Estimates for ideal, clean interfaces

crystal, functional, remark, result
Al(100)/LuPd(100) junction, ML-r2SCAN+rVV10, -, work of interfacial separation 3 J m⁻²
BaAg5(10-10)/NbSe2(0001) junction, ML-r2SCAN+rVV10, -, work of interfacial separation 1.6 J m⁻²
WSi2(001)/Nb(111) junction, ML-r2SCAN+rVV10, -, work of interfacial separation 4.8 J m⁻²
YPt2(100)/ScRh3(100) junction, ML-r2SCAN+rVV10, -, work of interfacial separation 3.9 J m⁻²
Sr(111) bonded to BaO-terminated BaSnO3(001), ML-r2SCAN+rVV10, this method failed a lab check: a work of adhesion's change between two substrates, work of separation (WoS) 0.8 J m⁻²
CaZrO3(100)/Si(110) junction, ML-r2SCAN+rVV10, -, work of interfacial separation 1.9 J m⁻²
V2GaC(0001)/CoSi2(110) junction, ML-r2SCAN+rVV10, -, work of interfacial separation 4.9 J m⁻²
hexagonal La(0001)/Ti2GaC(0001) junction, ML-r2SCAN+rVV10, -, work of interfacial separation 2.8 J m⁻²
Pd3B(001)/monoclinic MoO2(100) junction, ML-r2SCAN+rVV10, -, work of interfacial separation 1.5 J m⁻²
PdCoO2(0001)/Ni3Si(111) junction, ML-r2SCAN+rVV10, -, work of interfacial separation 4.8 J m⁻²
P63/mmc CuS(0001) on P-6m2 MoC(11-20), ML-r2SCAN+rVV10, -, work of interfacial separation 2.9 J m⁻²
Pm-3n Nb3Sn(100) on Fm-3m K2Se(110), ML-r2SCAN+rVV10, this method failed a lab check: work of separation, work of interfacial separation 1.2 J m⁻²
LuIr2(111)/Si(111) junction, ML-r2SCAN+rVV10, this method failed a lab check: work of separation, work of interfacial separation 3.7 J m⁻²
ZrTe(10-11)/Ba3W2O9(01-12) junction, ML-r2SCAN+rVV10, this method failed a lab check: work of separation, work of interfacial separation 1.2 J m⁻²
SrS(100)/KSmS2(0001) junction, ML-r2SCAN+rVV10, -, work of interfacial separation 0.2 J m⁻²
MnPS3(001)/SnSe2(0001) junction, ML-r2SCAN+rVV10, -, work of interfacial separation 0.2 J m⁻²